Machine-learning estimates, not calculations

Task: estimate the ML-HSE06 result for Zn on Ga's site next to interstitial C in β-Ga2O3.
Answer: charge-conserving binding energy for Zn_Ga(-1) + C_i(+2) → Zn_Ga–C_i(+1) 1.34 eV

Task: estimate the ML-predicted HSE06 result for a nearest-neighbor pair of lutetium on the zirconium site and copper in place of one hafnium atom in Hf0.5Zr0.5O2 in hafnia's polar orthorhombic form, with Hf and Zr in alternate (001) planes (remark: shallow levels aren't counted).
Answer: -2/-3 transition level relative to the CBM (downward) 3.6 eV